Machine-learning estimates for known or invented materials (not calculations).

crystal  symmetry  theory  bulk modulus [GPa]
GdTa3O9  P-1  ML-r2SCAN  147